Learned estimates of DFT results for possibly hypothetical materials

Compound, Method, Remark, Formation energy per atom (E_form) [eV atom⁻¹]
a-Pb0.51Y0.31Te0.18O1.021N0.209, ML-r2SCAN+rVV10, a learned potential made the glass, -1.92
a-Si0.9Y0.1O1.37N0.386, ML-r2SCAN+rVV10, a learned potential made the glass, -2.55
amorphous Ta19Se50Bi31, ML-r2SCAN+rVV10, a learned potential made the glass, -0.44
a-Ge17Sb42Te24Se17 (at.%), ML-r2SCAN+rVV10, a learned potential made the glass, 0.02
amorphous Ta48Ti31B21, ML-r2SCAN, a learned potential made the glass, -0.10
"Ta64Ba36 metallic glass (at.%, density 2.351 g/cm³)", ML-r2SCAN+rVV10, a learned potential made the glass, 0.38
Fe82Ti4B14 metallic glass (at.%), ML-r2SCAN, a learned potential made the glass, 0.05
Ga73Sn14Zr13 metallic glass (at.%), ML-r2SCAN+rVV10, a learned potential made the glass, -0.04
amorphous La62Hf22Bi16 oxide, ML-r2SCAN+rVV10, a learned potential made the glass, -3.35
a-(GeO2)0.718(Ga2O3)0.244(In2O3)0.038, ML-r2SCAN+rVV10, a learned potential made the glass, -1.80
a-Fe60Al10O30 (at.%), ML-r2SCAN, a learned potential made the glass, -0.83
amorphous Ge27Se63As10, ML-r2SCAN+rVV10, a learned potential made the glass, -0.16
a-Si0.44Ca0.24Ta0.19Al0.13O0.952N0.559, ML-r2SCAN+rVV10, a learned potential made the glass, -2.41
amorphous Al40Co46B14, ML-r2SCAN, a learned potential made the glass, -0.18
a-Al74S26 (at.%), ML-r2SCAN+rVV10, a learned potential made the glass, -0.36
a-(SnO2)0.613(WO3)0.161(ZrO2)0.151(In2O3)0.075, ML-r2SCAN+rVV10, a learned potential made the glass, -2.09
a-B0.52Si0.48O1.539N0.134, ML-r2SCAN+rVV10, a learned potential made the glass, -2.57
a-Hf0.52Ge0.41La0.07O0.786N0.786, ML-r2SCAN+rVV10, a learned potential made the glass, -2.03
a-(In2O3)0.459(SnO2)0.496(Ga2O3)0.045, ML-r2SCAN+rVV10, a learned potential made the glass, -1.78
amorphous Si89Hf7Zn4 oxide, ML-r2SCAN+rVV10, a learned potential made the glass, -2.98
a-(SnO2)0.58(WO3)0.42, ML-r2SCAN+rVV10, a learned potential made the glass, -1.93
amorphous Ge25Ga13Te62, ML-r2SCAN+rVV10, a learned potential made the glass, -0.05
a-W18Ge25Si11S46 (at.%), ML-r2SCAN+rVV10, a learned potential made the glass, -0.33
a-(SiO2)0.599(B2O3)0.198(ZrO2)0.204, ML-r2SCAN+rVV10, a learned potential made the glass, -2.93